Within ML-DFT (r2SCAN), ScS2O7 (I2_12_12_1) is found to have a net moment of 0.032 μB/atom.
Within ML-r²SCAN+U, PmMgFeS8O (R3) (remark: 4f levels left out) is found to have a gap slope with pressure of -7 meV/GPa.
Ho3NTe3 (P2_1/c) was studied in ML-r²SCAN+rVV10 shifted to the HSE06 gap, where its refractive index at 589 nm (along c) equals 3.34.
Within ML-r²SCAN + spin-orbit coupling, the mercury indium chloride Hg2InCl5 (P2_1/c) is found to have a valence spin splitting of 0.00 meV.
Within ML-DFT (r2SCAN), MgScBi2RhO7 (I4/mmm) is found to have a highest phonon frequency of 698 cm-1.
Pt(001) on Li2SiO3(100) (lithium metasilicate type) was studied in ML-r²SCAN+rVV10 (remark: this method failed a lab check), where its contact angle equals 135 degrees.
Within ML-r²SCAN shifted to the HSE06 gap, Cs4Ag2CuSi2O8 (P4_2/mnm) is found to have a refractive index at 589 nm (across c) of 1.77.
Within ML-DFT (PBEsol), intermetallic Rh3Mg4Nb5 (Pmmm) is found to have a states at Fermi level of 0.70 per eV per atom.
Within ML-r²SCAN+rVV10, P63mc CdS(11-20) on Pm-3m Ca3BiN(100) is found to have an interface dipole of 2.11 eV.
Within ML-r²SCAN+rVV10, Na2Ce18In6Sb7Te17 (P2/m) is found to have an absorption of a small sphere in water (700 to 1350 nm) of 4.42 μm²/μm³.
Within ML-DFT (r2SCAN), LiScSeS (C2/m) is found to have an ionic permittivity of 14.0.
intermetallic VZr5 (Cmmm) was studied in ML-DFT (r2SCAN), where its elastic constant (C33) equals 129 GPa.